Predictions of a model fitted to DFT for real and hypothetical materials

Calculations on a BaAl2Te4(100) [P4/nbm]/RuAs3(110) [Im-3] junction with ML-r2SCAN+rVV10 (remark: this method failed a lab check) yield a W_sep of 0.71 J/m2.
Calculations on a TaS3(10-2) [P21/m]/BaTiO3(110) [P4mm] junction with ML-r2SCAN+rVV10 (remark: this method failed a lab check) yield a W_sep of 0.47 J/m2.
With ML-r2SCAN+rVV10, we obtain for P2/c GdTaO4(001) on I-43d Cu15Si4(110) (remark: this method failed a lab check) a W_sep of 1.16 J/m2.
With ML-r2SCAN+rVV10, we obtain for a Zr2InN(0001) [P63/mmc]/Nb2C(201) [Pnma] junction (remark: this method failed a lab check) a W_sep of 4.08 J/m2.